Surrogate-model predictions

Calculations on tungsten at a hafnium site beside phosphorus at a hafnium site in monoclinic HfO2 with estimated HSE06 (remark: shallow levels aren't counted) yield a ε(+3/+2) above the valence band maximum of 2.87 eV.
Calculations on the 1NN complex of P at a site normally held by C with Ge at a site normally held by C in 4H-SiC with ML-predicted HSE06 (remark: shallow levels aren't counted) yield a +2/+1 thermodynamic level (from VBM) of 0.09 eV.